## TiCoAl2 (space group P4/mmm), Co and Al on each other's sites, charge: 0
ML-r²SCAN results
E_f (close antisite pair): 1.60 eV

## Ca2InN (space group Cmcm), In and Ca on each other's sites, charge: 0
ML-r²SCAN results
E_f (close antisite pair): 2.03 eV

## Ag3 Ga2 In1 Se6 (space group I-4), indium–gallium anti-site defect pair, charge: 0
ML-r²SCAN results
E_f (close antisite pair): 0.06 eV

## As2 S6 Zn3 (space group P4/mmm), sulfur–zinc anti-site defect pair, charge: 0
ML-r2SCAN+rVV10 results
E_f (close antisite pair): 2.84 eV

## B2 Co5 P1 (space group I4/mcm), boron–cobalt anti-site defect pair, charge: 0
ML-r²SCAN results
E_f (close antisite pair): 2.84 eV

## Au5 In2 (space group C2/m), indium–gold anti-site defect pair, charge: 0
ML-r²SCAN results
E_f (close antisite pair): 0.37 eV

## Li1 S1 Sb1 (space group P2_13), lithium–antimony anti-site defect pair, charge: 0
ML-r²SCAN results
E_f (close antisite pair): 1.20 eV

## Al8 In1 Nb4 (space group F-43m), indium–niobium anti-site defect pair, charge: 0
ML-r²SCAN results
E_f (close antisite pair): 2.01 eV

## Ta1 W7 (space group P4/mmm), tantalum–tungsten anti-site defect pair, charge: 0
ML-r²SCAN results
E_f (close antisite pair): -0.04 eV

## Ba1 Si1 Ti1 (space group P4/nmm), titanium–barium anti-site defect pair, charge: 0
ML-r²SCAN results
E_f (close antisite pair): 3.52 eV

## Sr2Pd4AuSb3 (space group P-4m2), Au and Pd on each other's sites, charge: 0
ML-r²SCAN results
E_f (close antisite pair): 0.20 eV

## Au8 Cu3 Ge4 (space group Cc), copper–gold anti-site defect pair, charge: 0
ML-r²SCAN results
E_f (close antisite pair): -0.03 eV

## C8H17BrN2 (space group P21), C and Br on each other's sites, charge: 0
ML-r²SCAN results
E_f (close antisite pair): 3.38 eV

## Ca4SnBi4 (space group Cmce), Ca and Sn on each other's sites, charge: 0
ML-r²SCAN results
E_f (close antisite pair): 1.43 eV

## Al26 B1 P27 (space group F-43m), aluminum–boron anti-site defect pair, charge: 0
ML-r²SCAN results
E_f (close antisite pair): 0.08 eV

## C6 N9 Y1 (space group Cmcm), carbon–nitrogen anti-site defect pair, charge: 0
ML-r²SCAN results
E_f (close antisite pair): 2.01 eV

## Mn1 Zn1 (space group P4/mmm), zinc–manganese anti-site defect pair, charge: 0
ML-r²SCAN results
E_f (close antisite pair): 0.39 eV

## Y2Ir5B4 (space group Fmmm), B and Ir on each other's sites, charge: 0
ML-r²SCAN results
E_f (close antisite pair): 2.73 eV

## WMo3S8 (space group P-6m2), Mo and W on each other's sites, charge: 0
ML-r2SCAN+rVV10 results
E_f (close antisite pair): -0.09 eV

## S1 Sc2 Tl1 (space group R-3m), thallium–sulfur anti-site defect pair, charge: 0
ML-r2SCAN+rVV10 results
E_f (close antisite pair): 2.02 eV

## C4 Nb1 Ta4 (space group I4/m), niobium–tantalum anti-site defect pair, charge: 0
ML-r²SCAN results
E_f (close antisite pair): 0.15 eV

## Ca2CoSi2O7 (space group P-421m), Co and Si on each other's sites, charge: 0
ML-r2SCAN+U results
E_f (close antisite pair): 2.07 eV

## K2 Mo1 S16 Sb6 Zr1 (space group P-6m2), molybdenum–zirconium anti-site defect pair, charge: 0
ML-r2SCAN+rVV10 results
E_f (close antisite pair): 0.43 eV

## Hf1 In1 Ni1 Pt1 (space group P-42m), indium–platinum anti-site defect pair, charge: 0
ML-r²SCAN results
E_f (close antisite pair): 1.47 eV